{"formula": "CoAl2SnO6", "sg": "R3", "xc": "ML-r²SCAN+U shifted to the HSE06 gap", "refractive-index anisotropy at 589 nm": 0.03}
{"formula": "SrCaVO4", "sg": "I4mm, No. 107", "xc": "ML-r²SCAN+U shifted to the HSE06 gap", "refractive-index anisotropy at 589 nm": 0.12}
{"formula": "AlBH16O20", "sg": "P21", "xc": "ML-r²SCAN+rVV10 shifted to the HSE06 gap", "refractive-index anisotropy at 589 nm": 0.06}
{"formula": "Mn4Ge4O13", "sg": "P1, No. 1", "xc": "ML-r²SCAN+U shifted to the HSE06 gap", "refractive-index anisotropy at 589 nm": 0.4}
{"formula": "SnRh2F12", "sg": "Pba2, No. 32", "xc": "ML-r²SCAN+rVV10 shifted to the HSE06 gap", "refractive-index anisotropy at 589 nm": 0.3}
{"formula": "Cs2PdF4", "sg": "C2/m, No. 12", "xc": "ML-r²SCAN shifted to the HSE06 gap", "refractive-index anisotropy at 589 nm": 0.07}
{"formula": "LaAgGaTaO6", "sg": "C2/c, No. 15", "xc": "ML-r²SCAN shifted to the HSE06 gap", "refractive-index anisotropy at 589 nm": 0.04}
{"formula": "CeBiV2O8", "sg": "I-4m2, No. 119", "xc": "ML-r²SCAN shifted to the HSE06 gap", "refractive-index anisotropy at 589 nm": 0.15}
{"formula": "P8H10N2O3", "sg": "Cc", "xc": "ML-r²SCAN+rVV10 shifted to the HSE06 gap", "refractive-index anisotropy at 589 nm": 0.09}
{"formula": "LaCoF7", "sg": "P2_1/c, No. 14", "xc": "ML-r²SCAN+rVV10 shifted to the HSE06 gap", "refractive-index anisotropy at 589 nm": 0.03}
{"formula": "GaSe3O9", "sg": "Cc, No. 9", "xc": "ML-r²SCAN+U shifted to the HSE06 gap", "refractive-index anisotropy at 589 nm": 0.3}
{"formula": "UN2O6F2", "sg": "P-3m1, No. 164", "xc": "ML-r²SCAN+rVV10 shifted to the HSE06 gap", "refractive-index anisotropy at 589 nm": 0.23}
{"formula": "Lu2SiO5", "sg": "Pnnm, No. 58", "xc": "ML-r²SCAN+U shifted to the HSE06 gap", "refractive-index anisotropy at 589 nm": 0.018}
{"formula": "SrAlPbH", "sg": "P3m1, No. 156", "xc": "ML-r²SCAN shifted to the HSE06 gap+SOC", "refractive-index anisotropy at 589 nm": 0.8}
{"formula": "C10Zn10N2O2S", "sg": "Cc, No. 9", "xc": "ML-r²SCAN+rVV10 shifted to the HSE06 gap", "refractive-index anisotropy at 589 nm": 0.3}
{"formula": "LiInS2", "sg": "P-4m2", "xc": "ML-r²SCAN+rVV10 shifted to the HSE06 gap", "refractive-index anisotropy at 589 nm": 0.018}
{"formula": "Rb2BaThTe4", "sg": "Cmc2_1, No. 36", "xc": "ML-r²SCAN+rVV10 shifted to the HSE06 gap", "refractive-index anisotropy at 589 nm": 0.23}
{"formula": "TlMn2Cl5", "sg": "I4/mcm, No. 140", "xc": "ML-r²SCAN shifted to the HSE06 gap+SOC", "refractive-index anisotropy at 589 nm": 0.03}
{"formula": "KTlMgF6", "sg": "P-31c, No. 163", "xc": "ML-r²SCAN+U shifted to the HSE06 gap", "refractive-index anisotropy at 589 nm": 0.03}
{"formula": "Sr3Ga2As2S2", "sg": "R-3m", "xc": "ML-r²SCAN+rVV10 shifted to the HSE06 gap", "refractive-index anisotropy at 589 nm": 0.3}
{"formula": "KMo2O2Cl7", "sg": "C2/c", "xc": "ML-r²SCAN+U shifted to the HSE06 gap", "refractive-index anisotropy at 589 nm": 0.11}
{"formula": "Ti2NbV2Ag4O11", "sg": "Fddd, No. 70", "xc": "ML-r²SCAN+U shifted to the HSE06 gap", "refractive-index anisotropy at 589 nm": 0.4}
{"formula": "RbCs2Tl3Cl6", "sg": "C2/m, No. 12", "xc": "ML-r²SCAN+rVV10 shifted to the HSE06 gap", "refractive-index anisotropy at 589 nm": 0.007}
{"formula": "Cr3Sn4(PO4)6", "sg": "P-1, No. 2", "xc": "ML-r²SCAN+U shifted to the HSE06 gap", "refractive-index anisotropy at 589 nm": 0.07}